Surrogate-model predictions for materials that may not exist (not simulated directly):

crystalline Nb3AlN4 on amorphous HfO2 by ML-DFT (r2SCAN) (remark: a learned potential made the glass) => W$_{sep}$ (unrelaxed) 2.37 J m-2
orthorhombic Cs6 La1 N17 Si4 W4 in #25 by ML-DFT (r2SCAN) => clamped-ion permittivity ε$_∞$ computed with the r2SCAN functional 4.77